Surrogate-model predictions

| Compound | Theory | Remark | Result |
|---|---|---|---|
| tetragonal Hf3Te2(001)/hexagonal holmium(0001) junction | ML-r2SCAN+rVV10 | - | ideal work of separation (W_sep) 1.48 J/m^2 |
| titanium disilicide (010) (Cmcm)/cubic nickel monoaluminide (110) junction | ML-r2SCAN+rVV10 | - | ideal work of separation (W_sep) 3.05 J/m^2 |
| orthorhombic Cu3Al(001)/cubic lanthanum(100) junction | ML-r2SCAN+rVV10 | - | ideal work of separation (W_sep) 2.39 J/m^2 |
| cubic Co2FeSi(110)/hexagonal zinc oxide (11-20) junction | ML-r2SCAN+rVV10 | this method failed a lab check: work of separation | ideal work of separation (W_sep) 2.23 J/m^2 |
| Pm-3m Ni3Si(110) on Im-3m Li(111) | ML-r2SCAN+rVV10 | - | ideal work of separation (W_sep) 2.72 J/m^2 |
| P-3m1 SrZn2P2(0001) on R-3m KErS2(0001) | ML-r2SCAN+rVV10 | - | ideal work of separation (W_sep) 0.34 J/m^2 |
| tetragonal pentamolybdenum trisilicide (101)/monoclinic arsenic telluride (100) junction | ML-r2SCAN+rVV10 | this method failed a lab check: work of separation | ideal work of separation (W_sep) 2.3 J/m^2 |
| cubic vanadium dihydride (111)/orthorhombic CaNb2O4(010) junction | ML-r2SCAN+rVV10 | this method failed a lab check: work of separation | ideal work of separation (W_sep) 1.12 J/m^2 |
| hexagonal copper(II) sulfide (0001)/tetragonal tantalum dioxide (100) junction | ML-r2SCAN+rVV10 | - | ideal work of separation (W_sep) 0.56 J/m^2 |
| F-43m GaSb(100) on I4/mmm Bi2O2Se(101) | ML-r2SCAN+rVV10 | - | ideal work of separation (W_sep) 0.81 J/m^2 |
| Ir(001) on CaTiO3(001) (orthorhombic perovskite structure) | ML-r2SCAN+rVV10 | this method failed a lab check: a work of adhesion's change between two substrates | separation work 1.54 J/m^2 |
| cubic gold(111)/tetragonal lanthanum copper oxysulfide (101) junction | ML-r2SCAN+rVV10 | this method failed a lab check: work of separation | ideal work of separation (W_sep) 0.97 J/m^2 |
| orthorhombic copper germanide (100)/cubic barium stannate (110) junction | ML-r2SCAN+rVV10 | this method failed a lab check: work of separation | ideal work of separation (W_sep) 1.25 J/m^2 |
| Be(0001) on LiF(001) (rock salt structure) | ML-r2SCAN+rVV10 | this method failed a lab check: a work of adhesion's change between two substrates | separation work 0.33 J/m^2 |
| hexagonal LiPd(10-10)/rhombohedral RbHoSe2(10-14) junction | ML-r2SCAN+rVV10 | this method failed a lab check: work of separation | ideal work of separation (W_sep) 1.2 J/m^2 |
| tetragonal pentavanadium trisilicide (100)/cubic ruthenium monosilicide (100) junction | ML-r2SCAN+rVV10 | this method failed a lab check: work of separation | ideal work of separation (W_sep) 5.12 J/m^2 |
| cubic Ta3Al2C(110)/tetragonal Ti5Se4(100) junction | ML-r2SCAN+rVV10 | - | ideal work of separation (W_sep) 1.57 J/m^2 |
| hexagonal molybdenum phosphide (10-11)/rhombohedral BiAlO3(11-20) junction | ML-r2SCAN+rVV10 | this method failed a lab check: work of separation | ideal work of separation (W_sep) 2.11 J/m^2 |
| interface between hafnium(0001) and titanium dioxide (100) (rutile type) | ML-r2SCAN+rVV10 | this method failed a lab check: a work of adhesion's change between two substrates | separation work 2.76 J/m^2 |
| cubic ZrMo2(100)/orthorhombic barium iodide (100) junction | ML-r2SCAN+rVV10 | this method failed a lab check: work of separation | ideal work of separation (W_sep) 1.02 J/m^2 |
| cubic SnF3(111)/hexagonal molybdenum ditelluride (0001) junction | ML-r2SCAN+rVV10 | - | ideal work of separation (W_sep) 0.17 J/m^2 |
| trigonal dititanium oxide (10-10)/hexagonal cadmium(10-11) junction | ML-r2SCAN+rVV10 | - | ideal work of separation (W_sep) 2.99 J/m^2 |
| tetragonal calcium hydride chloride (001)/cubic titanium nickel tin (100) junction | ML-r2SCAN+rVV10 | - | ideal work of separation (W_sep) 0.36 J/m^2 |
| P63/mmc Ru(0001) on I4/mmm Sr4P2O(101) | ML-r2SCAN+rVV10 | this method failed a lab check: work of separation | ideal work of separation (W_sep) 2.05 J/m^2 |